Estimated by a model fitted to DFT

cubic YZn(100) deposited on orthorhombic CoAsS(010) by surrogate r²SCAN+rVV10 (remark: this method failed a lab check: work of separation) -> ideal work of separation 2.9 J/m2
orthorhombic In4Se3(100) deposited on tetragonal Bi2OS2(001) by surrogate r²SCAN+rVV10 -> ideal work of separation 0.46 J/m2
orthorhombic CaZrO3(100) deposited on hexagonal WSe2(0001) by surrogate r²SCAN+rVV10 -> ideal work of separation 0.39 J/m2
ε-TaN-structured TaN(10−11) covered by Mg(0001) by surrogate r²SCAN+rVV10 (remark: this method has passed no lab check, and failed one on pairs that react) -> ideal work of separation 2.07 J/m2
orthorhombic SrNbO3(010) deposited on orthorhombic ZrSi(010) by surrogate r²SCAN+rVV10 -> ideal work of separation 1.81 J/m2
monoclinic TaSb2(001) deposited on fcc Ni(111) by surrogate r²SCAN+rVV10 -> ideal work of separation 3.81 J/m2
P63/mmc Ti2GaC(10-10) on P63/mmc Be(0001) by surrogate r²SCAN+rVV10 -> ideal work of separation 1.94 J/m2
orthorhombic Ca2Sn(001) deposited on hexagonal MgTe(11-20) by surrogate r²SCAN+rVV10 -> ideal work of separation 0.77 J/m2
P63/mcm Y5Ge3(10-10) on P4/mmm Ba2Nb5O9(001) by surrogate r²SCAN+rVV10 -> ideal work of separation 2.16 J/m2
hexagonal Yb3Si5(10-11) deposited on orthorhombic BaZnF4(010) by surrogate r²SCAN+rVV10 (remark: this method failed a lab check: work of separation) -> ideal work of separation 0.71 J/m2
β-BaCu4S3(011) deposited on tetragonal Tb2O2Te(103) by surrogate r²SCAN+rVV10 -> ideal work of separation 1.02 J/m2
bcc Na(110) deposited on C15 ZrW2(110) by surrogate r²SCAN+rVV10 -> ideal work of separation 1.44 J/m2
fcc Ag(111) deposited on tetragonal SrO2(001) by surrogate r²SCAN+rVV10 (remark: this method failed a lab check: work of separation) -> ideal work of separation 0.78 J/m2
P4/mmm TiAlN2(110) [rock salt (100)] on Fd-3m Si(110) by surrogate r²SCAN+rVV10 (remark: this method failed a lab check: work of separation) -> ideal work of separation 1.46 J/m2
B2 HoRh(110) deposited on tetragonal V8N(100) by surrogate r²SCAN+rVV10 -> ideal work of separation 3.84 J/m2
Pm-3m LuMg(110) on I-42d CuGaS2(110) by surrogate r²SCAN+rVV10 (remark: this method failed a lab check: work of separation) -> ideal work of separation 2.43 J/m2